Machine-learning estimates, not calculations

With estimated r2SCAN+rVV10, we obtain for a hafnium(0001)/Ta-terminated tantalum diboride (0001) (aluminium diboride structure) stack (remark: this method has passed no lab check, and failed one on pairs that react) an ideal work of separation of 4.8 J/m^2. With estimated r2SCAN+rVV10, we obtain for a P-6m2 niobium nitride (10-11)/Pnma thallium(III) fluoride (010) junction (remark: this method failed a lab check: work of separation) an ideal work of separation of 6.41 J/m^2. Calculations on I4/mmm NbGa3(101) on P6422 TaSi2(10-10) with estimated r2SCAN+rVV10 yield an ideal work of separation of 3.14 J/m^2. With estimated r2SCAN+rVV10, we obtain for a Pnma titanium monosilicide (110)/Cmc21 potassium triselenide (110) junction (remark: this method failed a lab check: work of separation) an ideal work of separation of 1.48 J/m^2. Calculations on an I-42d silver aluminum telluride (101)/P42/mnm tin dioxide (110) junction with estimated r2SCAN+rVV10 yield an ideal work of separation of 1.32 J/m^2. Calculations on a Pm-3m LiTl(110)/P42/mbc selenium dioxide (100) junction with estimated r2SCAN+rVV10 (remark: this method failed a lab check: work of separation) yield an ideal work of separation of 1.07 J/m^2. With estimated r2SCAN+rVV10, we obtain for Pm-3m Ni3Si(110) on R-3c IrF3(10-14) (remark: this method failed a lab check: work of separation) an ideal work of separation of 3.12 J/m^2. Calculations on a R-3m PtCoO2(01-12)/Fd-3m cobalt chromite (110) junction with estimated r2SCAN+rVV10 (remark: this method failed a lab check: work of separation) yield an ideal work of separation of 1.64 J/m^2.